Neural-network predictions for known or invented materials.

We ran ML-r2SCAN and HSE06 on KLiZnP2O7 (P-1) and found that its static permittivity is 6.07. When La2NiRuO6 (R-3) is calculated with ML-DFT-HSE06, the static permittivity is 23.7. We ran ML-r2SCAN and r2SCAN+rVV10 on thorium chloride (ThCl₄) (I4₁/amd) and found that its static permittivity is 9.8. We ran ML-r2SCAN and r2SCAN+rVV10 on BaHgO2 (Pmc21) and found that its static permittivity is 10.5. We ran ML-r2SCAN+U and HSE06 on MnZnF₄ (Pnc2) and found that its static permittivity is 7.8. When Al₂SiO₅ (I4₁/amd) is calculated with ML-DFT-r2SCAN, the static permittivity is 8.1. We ran ML-r2SCAN+U and HSE06 on TcMg₁₀As₂O₁₇ (P1̄) and found that its static permittivity is 10.8. We ran ML-DFT-r2SCAN on ScBa₄SbO₈ (Cmmm) and found that its static permittivity is 18.5.